Estimates for ideal, clean interfaces

With estimated r2SCAN+rVV10, we obtain for YAg(110) (Pm-3m)/Dy2O3(110) (Ia-3) (remark: this method failed a lab check: work of separation) a work of separation of 2.04 J m-2.

Calculations on Pd(001) on top of Bi2O3(010) (bismite structure) with estimated r2SCAN+rVV10 (remark: this method failed a lab check: a work of adhesion's change between two substrates) yield a work of separation of 1.11 J m-2.

With estimated r2SCAN+rVV10, we obtain for SrSiO3(100) (C2/c)/CaCN2(01-12) (R-3m) a work of separation of 0.78 J m-2.

Calculations on PtGe(101) (Pnma)/Au(110) (Fm-3m) with estimated r2SCAN+rVV10 yield a work of separation of 2.25 J m-2.

Calculations on DyH2(111) (Fm-3m)/RbYS2(10-14) (R-3m) with estimated r2SCAN+rVV10 (remark: this method failed a lab check: work of separation) yield a work of separation of 0.62 J m-2.

With estimated r2SCAN+rVV10, we obtain for NbN(10-11) (P-6m2)/Mo3Te4(11-20) (R-3) a work of separation of 1.69 J m-2.

With estimated r2SCAN+rVV10, we obtain for RuO2(101) (P42/mnm)/Ca2PI(0001) (R-3m) (remark: this method failed a lab check: work of separation) a work of separation of 0.38 J m-2.

With estimated r2SCAN+rVV10, we obtain for YZn(111) (Pm-3m)/HgPo(100) (Fm-3m) a work of separation of 2.75 J m-2.

With estimated r2SCAN+rVV10, we obtain for Ca(111) on Pd2Si(11−21) (Fe2P structure) (remark: this method has passed no lab check, and failed one on pairs that react) a work of separation of 2.39 J m-2.

With estimated r2SCAN+rVV10, we obtain for TiSi2(010) (Fddd)/CuAl2(110) (I4/mcm) a work of separation of 2.68 J m-2.

With estimated r2SCAN+rVV10, we obtain for I4/mmm Y2BiO2(103) on P4/nmm TaMoN(001) a work of separation of 1.37 J m-2.

Calculations on Y3Ge5(010) (Fdd2)/CaGe2O5(10-1) (P-1) with estimated r2SCAN+rVV10 (remark: this method failed a lab check: work of separation) yield a work of separation of 1.69 J m-2.

With estimated r2SCAN+rVV10, we obtain for I4/mmm SnF4(001) on Fm-3m Na2Se(111) a work of separation of 0.46 J m-2.

With estimated r2SCAN+rVV10, we obtain for P-3m1 TiTe2(0001) on Pm-3m CoGa(110) a work of separation of 0.85 J m-2.

With estimated r2SCAN+rVV10, we obtain for P63mc Ru7B3(0001) on P-3m1 HfS2(0001) (remark: this method failed a lab check: work of separation) a work of separation of 1.83 J m-2.

With estimated r2SCAN+rVV10, we obtain for ScSi(001) (Cmcm)/LaPt2(111) (Fd-3m) a work of separation of 2.66 J m-2.

With estimated r2SCAN+rVV10, we obtain for Au(001) on top of SiC(11−20) (4H structure) (remark: this method failed its lab check) a work of separation of 2.33 J m-2.

Calculations on ZrC(100) (Fm-3m)/YGe3(010) (Cmcm) with estimated r2SCAN+rVV10 yield a work of separation of 1.96 J m-2.

Calculations on Pm-3m PrB6(111) on P-6m2 TaN(10-10) with estimated r2SCAN+rVV10 yield a work of separation of 1.5 J m-2.

Calculations on Ta5N6(0001) (P63/mcm)/NaRhO2(0001) (R-3m) with estimated r2SCAN+rVV10 (remark: this method failed a lab check: work of separation) yield a work of separation of 0.71 J m-2.

With estimated r2SCAN+rVV10, we obtain for Cmcm NbB(001) on P3121 Se(10-10) (remark: this method failed a lab check: work of separation) a work of separation of 2.96 J m-2.

Calculations on TmMg(110) (Pm-3m)/NiSb(10-10) (P63/mmc) with estimated r2SCAN+rVV10 yield a work of separation of 2.71 J m-2.

Calculations on BaNbO3(110) (Pm-3m)/NiSb(10-11) (P63/mmc) with estimated r2SCAN+rVV10 yield a work of separation of 1.22 J m-2.

Calculations on PtCoO2(0001) (R-3m)/MgAl2O4(111) (Fd-3m) with estimated r2SCAN+rVV10 (remark: this method failed a lab check: work of separation) yield a work of separation of 3.65 J m-2.

Calculations on Pb(100) (Fm-3m)/YSi2(001) (I41/amd) with estimated r2SCAN+rVV10 yield a work of separation of 1.07 J m-2.

With estimated r2SCAN+rVV10, we obtain for Mo(110) on top of MoO3(100) (molybdite structure) (remark: this method failed a lab check: a work of adhesion's change between two substrates) a work of separation of 2.45 J m-2.

Calculations on WSi2(101) (I4/mmm)/ScAl3(100) (Pm-3m) with estimated r2SCAN+rVV10 yield a work of separation of 2.84 J m-2.

With estimated r2SCAN+rVV10, we obtain for NbAs2(20-1) (C2/m)/MoP(10-10) (P-6m2) a work of separation of 1.69 J m-2.

With estimated r2SCAN+rVV10, we obtain for Ni2In3(01-11) (P-3m1)/InSb(100) (F-43m) (remark: this method failed a lab check: work of separation) a work of separation of 1.51 J m-2.

With estimated r2SCAN+rVV10, we obtain for I41/amd Mo2N(001) on R3m NiS(10-11) a work of separation of 2.45 J m-2.

With estimated r2SCAN+rVV10, we obtain for Fm-3m Co(100) on I4/mcm Co2B(211) a work of separation of 4.48 J m-2.

With estimated r2SCAN+rVV10, we obtain for Cu3Al(100) (Pmmn)/Mg2Ge(111) (Fm-3m) (remark: this method failed a lab check: work of separation) a work of separation of 1.31 J m-2.